Neural-network predictions for possibly hypothetical materials.

| Formula | Symmetry | Method | Result |
|---|---|---|---|
| Zr2Al7ZnPt | No. 194 | ML-r2SCAN | SOC-corrected cohesive energy 4.39 eV atom⁻¹ |
| Mn3Ge | R3m | ML-r2SCAN | site magnetic moment (max.) 3.69 μ_B |